NiSb₂ (010) on top of DyH₂ (111) by ML-r²SCAN+rVV10 → contact potential difference 1.79 eV
Fm-3m HfB12(110) on I41/amd MoB(001) by ML-r²SCAN+rVV10 → contact potential difference 0.28 eV